Q: What does ML-r2SCAN meta-GGA give for Ca3NiSn2 (space group Pnma)?
A: The DOS at the Fermi level is 0.610 per eV per atom.

Q: What does ML-r2SCAN meta-GGA give for Hf7Mg2Co7Sn6 (space group P4/mbm)?
A: The DOS at the Fermi level is 0.340 per eV per atom.

Task: estimate the ML-r2SCAN meta-GGA result for Mg5Ir12Se2 (space group C2/m).
Answer: DOS at the Fermi level 0.602 per eV per atom

Q: What does ML-r2SCAN meta-GGA give for Ti9In4C6 (space group R-3m)?
A: The DOS at the Fermi level is 0.316 per eV per atom.

Task: estimate the ML-r2SCAN meta-GGA result for Nd2Pd12As7 (space group P-6).
Answer: DOS at the Fermi level 0.454 per eV per atom

Q: What does ML-r2SCAN meta-GGA give for Pd3Co4Ge2Si2 (space group Immm)?
A: The DOS at the Fermi level is 0.368 per eV per atom.

Task: estimate the ML-r2SCAN meta-GGA result for Pd5Ga2P (space group Pbam).
Answer: DOS at the Fermi level 0.348 per eV per atom

Q: What does ML-r2SCAN meta-GGA give for Sm2YO2 (space group I4/mmm)?
A: The DOS at the Fermi level is 0.552 per eV per atom.

Q: What does ML-r2SCAN meta-GGA give for CuRuS4 (space group P-3m1)?
A: The DOS at the Fermi level is 0.497 per eV per atom.

Q: What does ML-r2SCAN meta-GGA give for Y2Bi7Au (space group P-4m2)?
A: The DOS at the Fermi level is 0.438 per eV per atom.

Task: estimate the ML-r2SCAN meta-GGA result for NdEr2TiN4 (space group P2/m).
Answer: DOS at the Fermi level 0.184 per eV per atom

Task: estimate the ML-r2SCAN meta-GGA result for Cr2FeZnC (space group P4/mmm).
Answer: DOS at the Fermi level 0.439 per eV per atom